Surrogate-model predictions

{"formula": "4H-SiC", "case": "Fe_i-B_Si associate", "xc": "ML-predicted HSE06 hybrid DFT", "association energy (positive = bound) for B_Si⁻¹ + Fe_i⁺¹ ⇌ (B_Si-Fe_i)⁰ [eV]": 1.43}
{"formula": "monoclinic ZrO2", "sg": "#14", "case": "O_i-Ga_Zr associate", "xc": "ML-estimated HSE06 hybrid DFT", "remark": "shallow levels aren't counted", "donor ionization energy (0/+1) [eV]": 3.82}